C14H10MnN6Ni in C2/m
functional: ML-r²SCAN+rVV10
electron band mass: 5.3 m₀

BiHgTlK4F12 in P2/m
functional: ML-r²SCAN
electron band mass: 1.22 m₀